A fitted model's guesses for materials that may not exist

71.2TiO₂·13Ta₂O₅·15.8ZrO₂ glass; ML-r²SCAN with HSE06's shift (remark: a learned potential made the glass; this method failed a lab check); predicted Tauc gap: 4.2 eV
V₂GaC (0001) on RbHoO₂ (0001); ML-r²SCAN+rVV10 (remark: this method failed a lab check); work of separation: 0.4 J/m²
Zr₅Al₃C (101̄0) contact to tetragonal GeO₂ (101), lattice match 3; ML-r²SCAN+rVV10 with HSE06 band edges (remark: this method failed a lab check); electron barrier: 0.1 eV
Tl3Al on amorphous SiO2; ML-DFT-r2SCAN (remark: a learned potential made the glass; this method failed a lab check); effective work function: 3.7 eV
ScCo/CdS (0001) Schottky contact; ML-DFT-r2SCAN; interface energy: -1.0 J/m²
Ba2FeS (P21/m); ML-DFT-HSE06; predicted band gap: 0.0 eV
Na₆MgNi₃O₃F₈ (P1̄, No. 2); ML-DFT-HSE06; predicted band gap: 4.4 eV
Ti₃O₃N₂ (Cm, No. 8); ML-DFT-HSE06; predicted band gap: 2.8 eV